Surrogate-model predictions

LaScO₃ (001) on PtP₂ (110) was studied in estimated r2SCAN+rVV10, where its work of separation equals 1.48 J/m^2.

Within estimated r2SCAN+rVV10, Ti₃AlC₂ (0001) on TlCl (110) (remark: this method failed a lab check: work of separation) is found to have a work of separation of 1.84 J/m^2.

Within estimated r2SCAN+rVV10, CoAl (110) in contact with B-terminated TiB₂ (0001) (remark: this method has passed no lab check, and failed one on pairs that react) is found to have a work of separation of 4.61 J/m^2.

Within estimated r2SCAN+rVV10, Pnma LaRhO3(001) on R-3 CaSnO3(10-14) is found to have a work of separation of 2.08 J/m^2.

Within estimated r2SCAN+rVV10, Cd (0001) in contact with HfSiO₄ (101) (remark: this method failed a lab check: a work of adhesion's change between two substrates) is found to have a work of separation of 0.82 J/m^2.

TaSb₂ (201̄) on RhF₃ (011̄2) was studied in estimated r2SCAN+rVV10 (remark: this method failed a lab check: work of separation), where its work of separation equals 1.55 J/m^2.

Within estimated r2SCAN+rVV10, LaZn (110) on Ir (111) is found to have a work of separation of 4.03 J/m^2.

Within estimated r2SCAN+rVV10, NiSi₂ (111) on NaI (100) (remark: this method failed a lab check: work of separation) is found to have a work of separation of 0.32 J/m^2.